formula & symmetry & method & plasma energy [eV] \\
\hline
Ni$_{3}$Co$_{2}$AlGe$_{6}$ & #15 & ML-r2SCAN meta-GGA & 3.62 \\
EuNi4P12 & Im-3 & ML-r2SCAN meta-GGA & 2.47 \\
In$_{2}$Au$_{4}$Pd & #139 & ML-r2SCAN meta-GGA & 6.56 \\
Ga$_{3}$Au$_{2}$PdPt$_{3}$ & #189 & ML-r2SCAN meta-GGA & 5.27 \\